Machine-learning estimates, not calculations

## monoclinic HfO2 [P21/c], C on O's site next to P on Hf's site
estimated DFT-HSE06 results
binding energy (C_O⁴⁺ + P_Hf⁺ -> (C_O–P_Hf)⁵⁺, > 0 is attractive): 1.75 eV